TlBi25O39 (P1, #1), Tl interstitial, in the growth that favours it most / ML-r2SCAN with HSE06 band edges (remark: further charges may be stable) / formation energy with Fermi level in mid gap: 1.57 eV
MgSc4S5 (310) surface (I4/m, #87) / ML-r2SCAN / adsorption energy of H by r2SCAN: 0.03 eV
Si0.9375Sn0.0625/Si0.1875Ge0.8125, strained to Si (001) / ML-HSE06 + spin-orbit coupling (remark: this method failed a lab check) / hole barrier from the first layer into the second: -0.59 eV
Cs2NaEuCl6 (P2_1/m, #11) / ML-r2SCAN+rVV10 / hole mass: 4.8 m_e
amorphous GeTeSe (atomic ratio Ge:Te:Se = 27:36:37) / ML-r2SCAN+rVV10 (remark: a learned potential made the glass) / formation energy: -0.07 eV/atom
MnAg5GeSb3P (Cmm2, #35) / ML-HSE06 / estimated band gap: 0.00 eV
BaCuSi2P3 (P21/m) / ML-HSE06 / estimated band gap: 1.06 eV
AcRu2Si2 (I4/mmm, #139), Ru/Si site exchange, charge: 0 / ML-r2SCAN / energy to exchange two nearby atoms: 4.10 eV
amorphous Al–Y–Sc–O–N (37.6 at.% Al, 4.4 at.% Y, 2.2 at.% Sc, 34.6 at.% O and 21.2 at.% N) / ML-r2SCAN (remark: a learned potential made the glass) / estimated gap with tail states: 3.02 eV
InAlO3 (P63/mmc), Mg on Al's site / ML-r2SCAN with HSE06 band edges (remark: further charges may be stable) / transition level above valence band (+1/0): 0.45 eV
ZrC/Si(111) stack, with interfacial Pd / ML-r2SCAN with HSE06 band edges (remark: this method failed a lab check) / electron barrier: 0.44 eV
ScCoH6 (R-3m, #166) / ML-HSE06 / estimated band gap: 2.12 eV